Estimated by a model fitted to DFT

K2SnCl6 (100)/TiS3 (001) junction / ML-estimated r2SCAN+rVV10 / W_sep: 0.1 J m-2
NdSe (100)/ZnSe (100) junction / ML-estimated r2SCAN+rVV10 (remark: this method failed a lab check: work of separation) / W_sep: 0.9 J m-2
interface between Sb (0001) and YAlO3 (001) / ML-estimated r2SCAN+rVV10 (remark: this method failed a lab check: a work of adhesion's change between two substrates) / W_sep: 0.4 J m-2
NbPd3 (112)/Ta (110) junction / ML-estimated r2SCAN+rVV10 / W_sep: 4.6 J m-2